RbNaBi2O4 (01-18) (R-3m, no. 166)
functional: an ML model of the study of adsorption in HSE06 (starting from r2SCAN's structures)
E_ads of CO (HSE06): -0.4 eV

Co5Al (10-10) (P-62m, no. 189)
functional: ML-RPBE
RPBE adsorption energy of H: -0.4 eV

CuZn (110)/ZnF2 (110) stack
functional: ML-r2SCAN+rVV10
remark: this method failed a lab check
work of separation W_sep: 0.6 J m⁻²

IrSb2O5 (Pmn2_1, no. 31)
functional: ML-r2SCAN+rVV10
estimated band gap E_g: 0.0 eV

Sr6Co5O15 (C2, no. 5)
functional: ML-r2SCAN+U
electron effective mass m*: 21 mₑ

GdNbS4 (C2/c)
functional: ML-r2SCAN
heat of formation: -1.6 eV atom⁻¹

magnesium gallate (MgGa2O4) (Imma, no. 74), Zn-on-Mg substitution
functional: ML-HSE06
remark: further charges may be stable
(+1/0) thermodynamic transition level above the valence band edge: 0.9 eV

YLaFe2O3N2 (Cmcm, no. 63)
functional: ML-r2SCAN
bulk modulus B_0: 171 GPa

rhombohedral B (10-11) with a cubic AcH2 (110) overlayer
functional: ML-r2SCAN+rVV10 with HSE06 band edges
remark: this method failed a lab check
electron Schottky barrier: 1.3 eV

NaAgSiF6 (P21212)
functional: ML-r2SCAN
hole effective mass: 22 mₑ

RbTlCdGa2S6 (Pc, no. 7)
functional: ML-r2SCAN+rVV10
hole effective mass: 2.0 mₑ

magnesium germanium nitride (MgGeN2) (Pna2_1, no. 33), Al-on-Mg substitution
functional: ML-r2SCAN with HSE06 band edges
remark: further charges may be stable
(+1/0) thermodynamic transition level above the valence band edge: 4.1 eV